Estimates only: a machine-learned model predicted what each named method would give, and no value below is a calculation or measurement. Some random noise has been added.

With the estimated r2SCAN functional, the minimum segregation energy (interface minus semiconductor interior, at the most favourable site) for Ag at an interstitial site at the junction of Gd3Si5 and Si(110) (remark: an idealized interface) works out to about -2.12 eV.
With the estimated r2SCAN functional, the interfacial dopant segregation energy for interstitial Ru where Pt3Si (cementite type) meets Ge(111) (remark: an idealized interface) works out to -3.2 eV.
Q: What is the estimated r2SCAN segregation energy (minimum dopant energy over interface sites minus its energy within the semiconductor) for one Ni atom in an interstitial position placed at the CaSi-on-Ge(110) interface (remark: an idealized interface)? A: -0.9 eV.
Property: bulk-to-interface transfer energy (dopant energy at the best interface site minus that in the semiconductor); system: an interstitial Ni atom at the junction of Zr (hcp) and Ge(111) (remark: an idealized interface); estimated r2SCAN value: about -1.6 eV.
What does estimated r2SCAN give for the best-site segregation energy of one Na atom in an interstitial position at the Si(001) face beneath a layer of TiNi2Ga (relaxed from COD 1522461) (remark: an idealized interface)? -0.6 eV.
With the estimated r2SCAN functional, the interface segregation energy (lowest-energy interface site minus semiconductor bulk site) for the Li interstitial at the interface between Mo and Si(111) (remark: an idealized interface) works out to -0.46 eV.
For the solute segregation energy (energy with the dopant at its preferred interface site less that with it in the semiconductor) of Cr3Ga on Si(111) with the N-on-Si substitution at the interface (remark: an idealized interface), estimated r2SCAN yields -2.3 eV.
The value we adopt for the estimated r2SCAN segregation energy of the Zr interstitial at the boundary between Si(001) and a film of amorphous Sn0.6Zn0.4O1.6 (remark: an idealized interface; a learned potential made the glass) is -3.44 eV.
For reference, the estimated r2SCAN interfacial segregation energy (energy at the preferred interface site, taking the semiconductor interior as zero) for the F interstitial in the interfacial region of CaPb3/Si(001) (remark: an idealized interface) is -3.6 eV.
Turning to the Al interstitial at the plane of contact between Ir2Si (Co2Si type) and SiGe(110) (remark: an idealized interface), the estimated r2SCAN segregation energy per atom (most stable interface position minus a position inside the semiconductor) amounts to about -2.9 eV.
For the Mn_i defect at the interface between ZrGe and Si(111) (remark: an idealized interface), the segregation energy (energy change on moving the dopant from inside the semiconductor to its most stable interface site) at the estimated r2SCAN level of theory is about -2.7 eV.
The estimated r2SCAN result for the segregation energy of Al at a site normally held by Si at the interface of Ca on Si(110) (remark: an idealized interface) is -0.8 eV.
